Within ML-r²SCAN, Zr15V2W31O128 (R3) is found to have a k²_max (thickness-shear mode) of 0.9 %.
Within ML-r2SCAN+rVV10 and r2SCAN, Be2SnSiAs4 (I-4, no. 82) is found to have a k²_max (thickness-shear mode) of 0.2 %.
RbGe3SbO9 (P-6c2, no. 188) was studied in ML-r²SCAN, where its k²_max (thickness-shear mode) equals 0.0 %.
Within ML-r²SCAN, Ca2Mg2Zn4Bi6O17 (P1) is found to have a k²_max (thickness-shear mode) of 20.8 %.
Within ML-r2SCAN+rVV10 and r2SCAN, CdZnSSe (R3m, no. 160) is found to have a k²_max (thickness-shear mode) of 1.5 %.
Within ML-r²SCAN, Li2B6O9F2 (Cc, no. 9) is found to have a k²_max (thickness-shear mode) of 3.9 %.
Cu2GaAlSe2S2 (C2, no. 5) was studied in ML-r²SCAN, where its k²_max (thickness-shear mode) equals 0.1 %.
Within ML-r²SCAN, Cu2BiAlTe2S2 (P1) is found to have a k²_max (thickness-shear mode) of 4.2 %.
Within ML-r²SCAN, BaCdSi2As4 (I-4, no. 82) is found to have a k²_max (thickness-shear mode) of 2.8 %.
Within ML-r2SCAN+rVV10 and r2SCAN, KScGeSe4 (P2_1, no. 4) is found to have a k²_max (thickness-shear mode) of 0.7 %.
Within ML-r2SCAN and PBEsol+U, NaLi2AsS4 (I-42m, no. 121) is found to have a k²_max (thickness-shear mode) of 14.7 %.
Mg4TeSe2S (I-42m, no. 121) was studied in ML-r²SCAN, where its k²_max (thickness-shear mode) equals 3.4 %.
RbLaGeSe4 (P2_1, no. 4) was studied in ML-r2SCAN+rVV10 and r2SCAN, where its k²_max (thickness-shear mode) equals 1.7 %.
Within ML-r²SCAN, SrBi2PdO6 (R3, no. 146) is found to have a k²_max (thickness-shear mode) of 51.9 %.
MgCd2Si2Ir4Se5S4 (Fmm2) was studied in ML-r²SCAN, where its k²_max (thickness-shear mode) equals 0.9 %.
K2Sn2O3 (I2_13, no. 199) was studied in ML-r²SCAN, where its k²_max (thickness-shear mode) equals 0.1 %.
Within ML-r²SCAN, BaZn3F8 (Cm, no. 8) is found to have a k²_max (thickness-shear mode) of 8.8 %.
CaN (P-62m, no. 189) was studied in ML-r²SCAN, where its k²_max (thickness-shear mode) equals 1.3 %.
Within ML-r2SCAN+rVV10 and r2SCAN, Ga2HgPb3S7 (P63mc) is found to have a k²_max (thickness-shear mode) of 2.5 %.
Ag2InAlTe4 (I-4) was studied in ML-r2SCAN+rVV10 and r2SCAN, where its k²_max (thickness-shear mode) equals 0.8 %.
Within ML-r²SCAN, KBi(SO4)F2 (P212121) is found to have a k²_max (thickness-shear mode) of 2.2 %.
Sr5HgAl2O8F2 (Fmm2) was studied in ML-r²SCAN, where its k²_max (thickness-shear mode) equals 1.4 %.
Cd4CaSe5 (I-4, no. 82) was studied in ML-r2SCAN+rVV10 and r2SCAN, where its k²_max (thickness-shear mode) equals 4.5 %.
Within ML-r2SCAN+rVV10 and r2SCAN, BaHgGeSe4 (Ama2) is found to have a k²_max (thickness-shear mode) of 1.1 %.
Within ML-r²SCAN, ZnGe(SO4)3 (R3c, no. 161) is found to have a k²_max (thickness-shear mode) of 1.5 %.
Within ML-r2SCAN+rVV10 and r2SCAN, AgAlGeS4 (I-4, no. 82) is found to have a k²_max (thickness-shear mode) of 2.4 %.
AlIn3Cu2Te8 (P-42m, no. 111) was studied in ML-r2SCAN+rVV10 and r2SCAN, where its k²_max (thickness-shear mode) equals 0.6 %.
MnGa2O4 (I-4, no. 82) was studied in ML-r2SCAN and PBEsol+U, where its k²_max (thickness-shear mode) equals 6.7 %.
HfMnPtAl (F-43m, no. 216) was studied in ML-r²SCAN, where its k²_max (thickness-shear mode) equals 1.3 %.
Within ML-r²SCAN, Ag2Ga2SeS3 (C2, no. 5) is found to have a k²_max (thickness-shear mode) of 4.5 %.
Within ML-r²SCAN, CaGaGeH (P3m1, no. 156) is found to have a k²_max (thickness-shear mode) of 2.1 %.
TeMoO6 (Amm2, no. 38) was studied in ML-r²SCAN, where its k²_max (thickness-shear mode) equals 2.0 %.